| Crystal | Symmetry | Functional | m_dh* [m0] |
|---|---|---|---|
| Mn2AlCr3Se8 | R-3m, No. 166 | ML-r2SCAN meta-GGA | 1.96 |
| Tm2HfO5 | Pnma | ML-r2SCAN meta-GGA | 3.49 |
| Li6SbSeBr4Cl3 | C2/m, No. 12 | ML-r²SCAN+rVV10 | 3.64 |
| K2Li14Ti3O14 | C2/c, No. 15 | ML-r2SCAN meta-GGA | 7.3 |